orthorhombic Ba2ZrO4 [Pbam]
functional: ML-r2SCAN
r2SCAN electronic dielectric constant: 4.1